Estimated by a model fitted to DFT

When Re at a site normally held by Be immediately neighbouring a vacancy left by a missing Be atom in wurtzite BeO is calculated with surrogate HSE06, the fixed-charge binding energy for Re_Be(-1) + v_Be(-2) → Re_Be–v_Be(-3) is -0.52 eV. We ran estimated HSE06 on Re on Ga's site next to interstitial Fe in wurtzite GaN (remark: shallow levels aren't counted) and found that its transition level above valence band (+1/0) is 2.32 eV. When F at an interstitial site directly beside the O_P substitutional defect in ZB InP is calculated with surrogate HSE06, the energy gain upon O_P(+1) + F_i(-1) → O_P–F_i(0) is 1.23 eV. We ran surrogate HSE06 on a complex of Sc at an Al site and the Al vacancy in alpha-Al2O3 [R-3c] and found that its binding energy for Sc_Al(0) + v_Al(-1) → Sc_Al–v_Al(-1) is 0.68 eV. We ran surrogate HSE06 on the Re_Hf-N_i complex in HfO2 [Pca21] and found that its fixed-charge binding energy (q = +4) is -0.08 eV. We ran ML-HSE06 on F on N's site next to interstitial K in orthorhombic Si2N2O and found that its binding energy of the complex formed via F_N(-2) + K_i(+1) → F_N–K_i(-1) is 3.01 eV. When Be(Co) diffusing via V(Co) in Co [P63/mmc] (hcp) is calculated with ML-estimated r2SCAN, the migration barrier is 0.68 eV. When Si on O's site next to Y on In's site in bixbyite In2O3 [Ia-3] is calculated with estimated HSE06 (remark: shallow levels aren't counted), the charge transition level (+5/+4) below the conduction band minimum is 1.54 eV. We ran ML-estimated HSE06 on the N_i defect and the C vacancy on neighbouring sites in diamond (C) (remark: shallow levels aren't counted) and found that its transition level below conduction band (0/-1) is 2.66 eV. We ran ML-predicted HSE06 on Ta atom at an interstitial site, q = +2 in SnO (tetragonal) and found that its migration barrier is 1.27 eV. When a single Ta atom replacing Al immediately neighbouring K substituting for La in rhombohedral LaAlO3 [R-3c] is calculated with ML-HSE06, the binding energy of the neutral pair is 9.06 eV. When one Si atom in place of a host La atom directly beside one N atom in place of a host O atom in hexagonal La2O3 is calculated with ML-predicted HSE06, the association energy for N_O(-1) + Si_La(+1) → N_O–Si_La(0) is 0.58 eV.